Compound	Space group	Case	Functional	Result
WNi	P4/mmm	(101) surface	ML-r²SCAN	meta-GGA (r2SCAN) adsorption energy for *H -0.93 eV
AgAuY	C2/m	(11-1) surface	ML-RPBE	H adsorption energy (RPBE) -0.18 eV
Mo3B4	Immm	(112) surface	an ML model of the study of adsorption in HSE06 (starting from r2SCAN's structures)	OH adsorption energy (HSE06) -0.57 eV
ScAl2GaTe6(010) surface	Cc	-	an ML model of the study of adsorption in HSE06 (starting from r2SCAN's structures)	CO adsorption energy (HSE06) -0.55 eV
Na2PbP2O7(1-20) surface	P-1	-	an ML model of the study of adsorption in HSE06 (starting from r2SCAN's structures)	H adsorption energy (HSE06) 1.30 eV
Ca3Zr2O7(114) surface	I4/mmm	-	ML-BEEF-vdW, on RPBE's structures	ΔE_CO* (BEEF-vdW) -0.62 eV
Nb2C	Pbcn	(120) surface	an ML model of the study of adsorption in HSE06 (starting from r2SCAN's structures)	Cl adsorption energy (HSE06) -2.88 eV
LaNi3(101) surface	Pnma	-	ML-r²SCAN	meta-GGA (r2SCAN) adsorption energy for *F -2.42 eV
MgIr2Zn5(211) surface	I4mm	-	an ML model of the study of adsorption in HSE06+D4 (starting from r2SCAN's structures)	ΔE_ads of H (HSE06-D4) -0.79 eV
Be4NiGa(332) surface	P4/mcc	-	an ML model of the study of adsorption in HSE06+D4 (starting from r2SCAN's structures)	ΔE_ads of S (HSE06-D4) -2.47 eV
TaNi6Be(111) surface	Fm-3m	-	ML-r²SCAN	r2SCAN-calculated adsorption energy E_ads for CO -2.12 eV
Ta5Se8(11-1) surface	C2/m	-	ML-RPBE	energy of adsorption of CO (GGA-RPBE) -0.95 eV
chalcopyrite MnSnAs2(001) surface	-	-	an ML model of the study of adsorption in HSE06+D4 (starting from r2SCAN's structures)	ΔE_ads of S (HSE06-D4) -0.65 eV
Co2In7(010) surface	Pbam	-	ML-r²SCAN	meta-GGA (r2SCAN) adsorption energy for *H -0.24 eV
Cr3PtN	Pm-3m	(111) surface	ML-BEEF-vdW, on RPBE's structures	E_ads(H) from BEEF-vdW -0.60 eV
Mg2Si5O12	C222	(111) surface	ML-r²SCAN	meta-GGA (r2SCAN) adsorption energy for *Cl -0.60 eV
Ti2AlC(10-12) surface	P63/mmc	-	ML-r²SCAN	r2SCAN-calculated adsorption energy E_ads for OH -2.74 eV
ScMg3Ag	C2/m	(10-1) surface	ML-RPBE	N adsorption energy (RPBE) -1.93 eV
PtCr3B2	P4/nmm	(001) surface	ML-r²SCAN	meta-GGA (r2SCAN) adsorption energy for *H -0.52 eV
MnTi3Co4(0001) surface	R-3m	-	an ML model of the study of adsorption in HSE06 (starting from r2SCAN's structures)	H adsorption energy (HSE06) -0.83 eV
PtPbS(100) surface	Pca21	-	ML-RPBE	energy of adsorption of CO (GGA-RPBE) -1.06 eV
Cu4Te3	R-3m	(0001) surface	an ML model of the study of adsorption in HSE06+D4 (starting from r2SCAN's structures)	ΔE_ads of Cl (HSE06-D4) 0.33 eV
AuBi3(001) surface	Imm2	-	ML-RPBE	energy of adsorption of HCOO (GGA-RPBE) -0.38 eV
MnRh5B2(123) surface	Immm	-	ML-RPBE	energy of adsorption of OH (GGA-RPBE) -0.27 eV